Neural-network predictions for real and hypothetical materials.

| Crystal | Symmetry | Functional | Result |
|---|---|---|---|
| trigonal IrScMgO$_6$ | P$\bar{3}$1c | ML-DFT (r2SCAN) | Debye temp. 503 K |
| BaRh2(As2O7)2 | P-1 | ML-DFT (r2SCAN) | total infrared intensity 13282 km/mol |
| cubic Sc$_2$Mn$_3$Si$_3$O$_{12}$ | Ia$\bar{3}$d | ML-r²SCAN+U | first-moment Debye temperature 824 K |
| K3Ca2PaTe6 | I4/mcm | ML-r²SCAN+rVV10 | net spin moment 0.000 μB/atom |